{"formula": "CoRh12Pt3", "sg": "P4/mmm", "xc": "ML-DFT-r2SCAN", "B0 [GPa]": 270}
{"formula": "amorphous Nb59Ta35Ge6 oxide", "xc": "ML-r2SCAN+rVV10", "remark": "a learned potential made the glass", "elastic modulus [GPa]": 72}